These notes report only estimates from a machine-learned model of what the named methods would give, not calculations or measurements. Some random noise has been added.

For a system consisting of a single magnesium atom replacing Te next to the H_Mo substitutional defect in MoTe2 monolayer, the surrogate HSE06 pair binding strength (energy by which the neutral pair lies below its separate neutral constituents) is 2.0 eV.
The table lists the surrogate HSE06 complex binding energy (neutral defects, isolated defects minus complex) for the vacancy-fluorine pair (Vac<sub>Sr</sub>–F<sub>O</sub>) in antiferrodistortive SrTiO<sub>3</sub> as 3.2 eV.
We consider a complex of interstitial zinc and a niobium substitutional on titanium ($\mathrm{Zn_{i}}$–$\mathrm{Nb_{Ti}}$) in tetragonal strontium titanate, for which the surrogate HSE06 E$_{b}$ for neutral defects (energy released on pairing) is about 0.1 eV.
If surrogate HSE06 is used for the complex formed by a vacant oxygen site and lithium on the titanium site (Va_{O}–Li_{Ti}) in tetragonal strontium titanium oxide (I4/mcm), the resulting pair binding energy for neutral defects (energy cost of separating the pair) is 5.42 eV.
According to surrogate HSE06, the association energy (positive if bound) for neutral pair from neutral constituents for the (Sb$_{O}$–Nb$_{Ge}$) defect complex in rutile GeO$_2$ (P4$_2$/mnm) equals 0.4 eV.
Surrogate HSE06 predicts the pairing energy for neutral defects (> 0 is attractive) for a vanadium atom occupying a titanium lattice site next to a rhenium atom occupying a titanium lattice site in rutile (TiO$_2$) to be 2.6 eV.
The predicted pairing energy (isolated defects minus complex) for neutral pair from neutral constituents for Ba on Sn's site next to interstitial Sc in alpha-SnO (P4/nmm), using surrogate HSE06, is 0.6 eV.
Surrogate HSE06 puts the E_bind (> 0 is attractive) for neutral pair from neutral constituents for the Re_Sr-Au_i complex in tetragonal O3SrTi at 4.7 eV.
